ML estimates (not first-principles results).

Task: estimate the ML-r2SCAN with HSE06's shift result for amorphous Si22Ag6Se72 (remark: a learned potential made the glass; this method failed a lab check).
Answer: predicted optical band gap (Tauc) 1.63 eV

Q: What does ML-r2SCAN with HSE06's shift give for Te-Se-Sb glass (26 at.% Se and 6 at.% Sb, balance Te) (remark: a learned potential made the glass; this method failed a lab check)?
A: The predicted optical band gap (Tauc) is 0.57 eV.

Q: What does ML-r2SCAN with HSE06's shift give for Te-Sb-Ge-Se glass (21 at.% Sb, 20 at.% Ge and 6 at.% Se, balance Te) (remark: a learned potential made the glass; this method failed a lab check)?
A: The predicted optical band gap (Tauc) is 0.61 eV.

Q: What does ML-r2SCAN with HSE06's shift give for B-S-Ge-Te glass (26 at.% S, 24 at.% Ge and 20 at.% Te, balance B) (remark: a learned potential made the glass; this method failed a lab check)?
A: The predicted optical band gap (Tauc) is 1.16 eV.

Task: estimate the ML-r2SCAN with HSE06's shift result for Te-Sb-In glass (40 at.% Sb and 11 at.% In, balance Te) (remark: a learned potential made the glass; this method failed a lab check).
Answer: predicted optical band gap (Tauc) 0.59 eV

Task: estimate the ML-r2SCAN with HSE06's shift result for zirconium titanium lanthanum oxide glass (Ti/(Zr+Ti+La) = 0.34, La/(Zr+Ti+La) = 0.27) (remark: a learned potential made the glass; this method failed a lab check).
Answer: predicted optical band gap (Tauc) 4.50 eV

Task: estimate the ML-r2SCAN with HSE06's shift result for amorphous Ge16Te57Se27 (remark: a learned potential made the glass; this method failed a lab check).
Answer: predicted optical band gap (Tauc) 0.81 eV

Q: What does ML-r2SCAN with HSE06's shift give for titanium silicon aluminum oxide glass (Si/(Ti+Si+Al) = 0.35, Al/(Ti+Si+Al) = 0.1) (remark: a learned potential made the glass; this method failed a lab check)?
A: The predicted optical band gap (Tauc) is 4.34 eV.

Task: estimate the ML-r2SCAN with HSE06's shift result for yttrium niobium tungsten oxide glass (Y₀.₈₇Nb₀.₀₉W₀.₀₄O₁.₆₅) (remark: a learned potential made the glass; this method failed a lab check).
Answer: predicted optical band gap (Tauc) 4.45 eV

Task: estimate the ML-r2SCAN with HSE06's shift result for AlTeON glass (34.4 at.% Al, 6.5 at.% Te, 47.8 at.% O and 11.2 at.% N) (remark: a learned potential made the glass; this method failed a lab check).
Answer: predicted optical band gap (Tauc) 4.02 eV

Task: estimate the ML-r2SCAN with HSE06's shift result for ZrWSiON glass (17.1 at.% Zr, 11.9 at.% W, 3.2 at.% Si, 50.1 at.% O and 17.6 at.% N) (remark: a learned potential made the glass; this method failed a lab check).
Answer: predicted optical band gap (Tauc) 3.39 eV

Q: What does ML-r2SCAN with HSE06's shift give for silicon aluminum titanium oxide glass (Al/(Si+Al+Ti) = 0.3, Ti/(Si+Al+Ti) = 0.12) (remark: a learned potential made the glass; this method failed a lab check)?
A: The predicted optical band gap (Tauc) is 4.53 eV.

Task: estimate the ML-r2SCAN with HSE06's shift result for SiBCaON glass (20 at.% Si, 14.3 at.% B, 9.1 at.% Ca, 28.3 at.% O and 28.3 at.% N) (remark: a learned potential made the glass; this method failed a lab check).
Answer: predicted optical band gap (Tauc) 5.01 eV

Task: estimate the ML-r2SCAN with HSE06's shift result for amorphous Ta84Ge16 oxide (remark: a learned potential made the glass; this method failed a lab check).
Answer: predicted optical band gap (Tauc) 4.76 eV

Task: estimate the ML-r2SCAN with HSE06's shift result for Si-Ge-Hf-O glass (cation ratio Si:Ge:Hf = 64:19:17) (remark: a learned potential made the glass; this method failed a lab check).
Answer: predicted optical band gap (Tauc) 6.07 eV

Q: What does ML-r2SCAN with HSE06's shift give for Se-Ge-S glass (21 at.% Ge and 19 at.% S, balance Se) (remark: a learned potential made the glass; this method failed a lab check)?
A: The predicted optical band gap (Tauc) is 1.87 eV.

Task: estimate the ML-r2SCAN with HSE06's shift result for amorphous Si91Sr9 oxynitride with 54% N (remark: a learned potential made the glass; this method failed a lab check).
Answer: predicted optical band gap (Tauc) 4.99 eV

Q: What does ML-r2SCAN with HSE06's shift give for Si-doped GeO₂ glass (20 cation % Si) (remark: a learned potential made the glass; this method failed a lab check)?
A: The predicted optical band gap (Tauc) is 5.16 eV.

Task: estimate the ML-r2SCAN with HSE06's shift result for AlPbBON glass (28.5 at.% Al, 9.2 at.% Pb, 8.3 at.% B, 33.5 at.% O and 20.5 at.% N) (remark: a learned potential made the glass; this method failed a lab check).
Answer: predicted optical band gap (Tauc) 3.57 eV

Task: estimate the ML-r2SCAN with HSE06's shift result for SiInYON glass (27.3 at.% Si, 10.8 at.% In, 5.2 at.% Y, 13 at.% O and 43.7 at.% N) (remark: a learned potential made the glass; this method failed a lab check).
Answer: predicted optical band gap (Tauc) 3.41 eV

Q: What does ML-r2SCAN with HSE06's shift give for HfBON glass (32 at.% Hf, 6.5 at.% B, 36.9 at.% O and 24.6 at.% N) (remark: a learned potential made the glass; this method failed a lab check)?
A: The predicted optical band gap (Tauc) is 3.56 eV.

Q: What does ML-r2SCAN with HSE06's shift give for Se-Ge-Sb glass (35 at.% Ge and 27 at.% Sb, balance Se) (remark: a learned potential made the glass; this method failed a lab check)?
A: The predicted optical band gap (Tauc) is 0.53 eV.

Task: estimate the ML-r2SCAN with HSE06's shift result for Te-Sb-As glass (33 at.% Sb and 13 at.% As, balance Te) (remark: a learned potential made the glass; this method failed a lab check).
Answer: predicted optical band gap (Tauc) 0.59 eV

Q: What does ML-r2SCAN with HSE06's shift give for Pb-doped CaO glass (20 cation % Pb) (remark: a learned potential made the glass; this method failed a lab check)?
A: The predicted optical band gap (Tauc) is 3.05 eV.

Task: estimate the ML-r2SCAN with HSE06's shift result for titanium magnesium zirconium oxide glass (Mg/(Ti+Mg+Zr) = 0.31, Zr/(Ti+Mg+Zr) = 0.22) (remark: a learned potential made the glass; this method failed a lab check).
Answer: predicted optical band gap (Tauc) 4.32 eV

Task: estimate the ML-r2SCAN with HSE06's shift result for Se-Te-Ge glass (24 at.% Te and 11 at.% Ge, balance Se) (remark: a learned potential made the glass; this method failed a lab check).
Answer: predicted optical band gap (Tauc) 1.11 eV

Q: What does ML-r2SCAN with HSE06's shift give for aluminum hafnium strontium yttrium oxide glass (Hf/(Al+Hf+Sr+Y) = 0.32, Sr/(Al+Hf+Sr+Y) = 0.14, Y/(Al+Hf+Sr+Y) = 0.11) (remark: a learned potential made the glass; this method failed a lab check)?
A: The predicted optical band gap (Tauc) is 5.72 eV.

Q: What does ML-r2SCAN with HSE06's shift give for Se-In-Ge glass (13 at.% In and 13 at.% Ge, balance Se) (remark: a learned potential made the glass; this method failed a lab check)?
A: The predicted optical band gap (Tauc) is 1.52 eV.

Q: What does ML-r2SCAN with HSE06's shift give for amorphous Ta57Ti38Ge5 oxide (remark: a learned potential made the glass; this method failed a lab check)?
A: The predicted optical band gap (Tauc) is 4.31 eV.

Q: What does ML-r2SCAN with HSE06's shift give for amorphous Si59Y36Al5 oxynitride with 31% N (remark: a learned potential made the glass; this method failed a lab check)?
A: The predicted optical band gap (Tauc) is 4.84 eV.

Q: What does ML-r2SCAN with HSE06's shift give for SiAlZrON glass (17.9 at.% Si, 13.1 at.% Al, 5.5 at.% Zr, 57.8 at.% O and 5.7 at.% N) (remark: a learned potential made the glass; this method failed a lab check)?
A: The predicted optical band gap (Tauc) is 5.03 eV.

Task: estimate the ML-r2SCAN with HSE06's shift result for S-Sb-Te glass (31 at.% Sb and 27 at.% Te, balance S) (remark: a learned potential made the glass; this method failed a lab check).
Answer: predicted optical band gap (Tauc) 0.98 eV